Learned estimates of DFT results for materials that may not exist (not first-principles results).

| Crystal | Space group | System | Theory | Remark | Result |
|---|---|---|---|---|---|
| TiOs on Si(001) | - | - | ML-r2SCAN with HSE06 band edges | this method failed a lab check | electron injection barrier 0.33 eV |
| AgCaHg2O6SrY(100) | P21/m | - | ML-r2SCAN+rVV10 | - | valence band maximum below the vacuum level 5.28 eV |
| CdHgSeTe | I212121 | - | ML-GW (G0W0 from r2SCAN) | - | predicted band-gap energy 0.55 eV |
| Ga0.1875In0.8125P/In0.3125Al0.6875As0.375P0.625 interface on Ge(001) | - | - | ML-HSE06 + SOC | this method failed a lab check | band offset VBM(In0.8125Ga0.1875P) − VBM(In0.3125Al0.6875As0.375P0.625) 0.23 eV |
| BrO2SbZn | P21/m | Cl on the O site | ML-HSE06 | further charges may be stable | donor level (1+/0) above E_v 2.86 eV |
| Ga0.5625In0.4375As/In0.3125Al0.375Ga0.3125As interface on InP(001) | - | - | ML-HSE06 + SOC | this method failed a lab check | band offset CBM(In0.3125Al0.375Ga0.3125As) − CBM(In0.4375Ga0.5625As) 0.40 eV |
| Sn(100) (I41/amd)/CdCl2(0001) (R-3m) junction | - | - | ML-r2SCAN+rVV10 | this method failed a lab check | W_sep 0.24 J m-2 |
| VTe2–ML WSe2 interface | - | - | ML-r2SCAN+rVV10 | - | unrelaxed W_sep 0.29 J m-2 |